Output of a DFT surrogate for materials that may not exist:

We ran ML-DFT (r2SCAN) on Au8Fe9Ga4 (001) (I222) and found that its r²SCAN adsorption energy of H is 0.0 eV.